A fitted model's guesses

Ti6Sn9PdRh10 (P4/mmm) by ML-r2SCAN => estimated band gap 0.00 eV
MgNpGa6Pd2Se12 (P1) by ML-r2SCAN+rVV10 => hole mass 2.79 m_e
ScNiRh (Imma) by ML-r2SCAN => energy of formation -0.63 eV per atom
CdSe2 (Pa-3) by ML-HSE06 => electronic permittivity 8.1